Every entry in this file is a machine-learned estimate of what the listed functional would return, not a calculated or measured result. Some random noise has been added.

For the In_Si substitutional defect sitting between the ZrGe (FeB type) film and the Si(100) surface (remark: an idealized interface), the ML-estimated r2SCAN minimum segregation energy (interface minus semiconductor interior, at the most favourable site) is -1.51 eV.
Checked the ML-estimated HSE06 pairing energy for neutral pair from neutral constituents (positive if bound) for an interstitial sulfur atom next to scandium incorporated on the strontium sublattice in tetragonal SrTiO3 and got 3.9 eV.
Within ML-estimated r²SCAN+rVV10, the relaxed separation work for the interface between Ir(001) and ruthenium diboride-structured RuB2(110) containing 8.0e14 atoms/cm² of hydrogen (remark: this method has passed no lab check, and failed one on pairs that react) comes to 3.5 J/m2.
Estimated complex binding energy (neutral pair from neutral constituents, > 0 is attractive) for a pair made of a substitutional Au atom and the Hf interstitial in Ge (ML-estimated HSE06): 2.3 eV.
